Crystal	Space group	Case	Theory	Remark	(0/-) defect level above the top of the valence band [eV]
hexagonal zinc monoselenide (ZnSe)	P6<sub>3</sub>mc, hexagonal	N-on-Se substitution	ML-r²SCAN with HSE06 band edges	further charges may be stable	0.09
CdMoO4·H2O	P-1	Mo on Cd's site	ML-HSE	further charges may be stable	4.82
Ga7InP8	F-43m	Mg on In's site	ML-DD-RSH-CAM	further charges may be stable	0.05
orthorhombic beryllium difluoride (BeF<sub>2</sub>)	Ibam, orthorhombic	Li-on-Be substitution	ML-HSE	further charges may be stable	1.90
tetragonal AgCd<sub>2</sub>AlTe<sub>4</sub>	I-42m, tetragonal	Au-on-Al substitution	ML-HSE	further charges may be stable	0.48
orthorhombic ordered Hg<sub>0.25</sub>Cd<sub>0.75</sub>Se	Pmn2<sub>1</sub>, orthorhombic	Li-on-Hg substitution	ML-r²SCAN+rVV10 with HSE06 band edges	further charges may be stable	0.04
tetragonal CaGa<sub>2</sub>Te<sub>4</sub>	P4/nbm, tetragonal	antisite Ga on the Te sublattice	ML-DD-RSH-CAM	further charges may be stable	1.25
rhombohedral K<sub>4</sub>SrP<sub>2</sub>	R-3m, rhombohedral	P interstitial	ML-r²SCAN with HSE06 band edges	further charges may be stable	1.04